# A fitted model's guesses (not calculations)

barium bismuth oxide (BaBi2O4) [Pnma, no. 62], F substitutional on O, growth conditions giving the lowest defect formation energy by ML-r2SCAN with HSE06 band edges (remark: further charges may be stable) => formation energy with the Fermi level at midgap 0.0 eV
BaSrGaSbO6 [F-43m, no. 216] by ML-DFT (r2SCAN) (remark: without LO-TO splitting) => ω_max(Γ) 773 1/cm
ScCl3 (0001) on Li2O (111) by ML-r2SCAN+rVV10 (remark: this method failed a lab check) => interfacial work of separation 0.2 J m⁻²
Mg2BAlO5 [Ima2], (510) surface by ML-DFT (r2SCAN) => surface energy per unit area 1.4 J m⁻²
lithium hexafluoroplatinate(IV) (Li2PtF6) [R-3, no. 148], (0001) face, from the bulk band edges by ML-hybrid DFT (HSE06) => VBM depth below vacuum 9.9 eV
Na on top of AlGaN2 (10-10) by ML-r2SCAN with HSE06 band edges (remark: this method failed a lab check) => E_c − E_F at the interface 1.8 eV
ZnAl2SiSb4 [I-4, no. 82] by ML-r2SCAN+rVV10 => ΔE_f -0.1 eV/atom
TaPd2 on top of AlGaAs2 (110) by ML-r2SCAN with HSE06 band edges (remark: this method failed a lab check) => E_c − E_F at the interface 0.9 eV
Mg2Cd3TeS4 [I-4m2, no. 119], N substitutional on S by ML-DD-RSH-CAM (remark: further charges may be stable) => acceptor ionization energy (0/-1) 0.4 eV
PdBi2/1L-MoS2 junction by ML-r2SCAN+rVV10 with HSE06 band edges (remark: this method failed a lab check) => E_c − E_F at the interface 0.2 eV
intermetallic PdHf (11-20) [R-3, no. 148] by an ML model of the study of adsorption in HSE06+D4 (starting from r2SCAN's structures) => HSE06-D4 adsorption energy of NH3 -1.3 eV
mercury copper telluride (HgCuTe2) [P-42_1m, no. 113], neutral missing Te atom, Te-rich limit by ML-r2SCAN+rVV10 => ΔE_f 1.1 eV
yttrium lutetium bismuth telluride (YLu3Bi2Te3) [Immm, no. 71] by ML-DFT (r2SCAN) => plasma energy ħω_p 2.3 eV
Si2Ni4Bi3Pt7Rh14 (110) [P4mm, no. 99] by ML-RPBE => OH adsorption energy (RPBE) 0.1 eV
TaCoIrCu [F-43m] by ML-DFT (r2SCAN) => bulk modulus K 234 GPa
ω-hafnium metal, dilute limit of Al doping by ML-DFT (r2SCAN) => ΔH_sol (elemental solute reference) -0.5 eV